Estimated by a model fitted to DFT

| Formula | Symmetry | Case | Method | Remark | Result |
|---|---|---|---|---|---|
| silicon carbide | P6$_{3}$mc | diffusion of Si-site Cu via Si vacancies, 4H, q = +1 | ML-r2SCAN meta-GGA | - | migration barrier 4.12 eV |
| α-alumina | R$\bar{3}$c | Be dopant on an Al site complexed with an Y dopant on an Al site | ML-estimated HSE06 hybrid DFT | - | binding energy E$_{b}$ for Be$_\text{Al}^{•}$ + Y$_\text{Al}^{×}$ → (Be$_\text{Al}$-Y$_\text{Al}$)$^{•}$ (positive = bound) 0.7 eV |
| diamond cubic Si | Fd-3m | interstitial Cl next to interstitial Fe | ML-predicted HSE06 hybrid DFT | shallow levels aren't counted | E$_{CBM}$ - E(+1/0) 0.16 eV |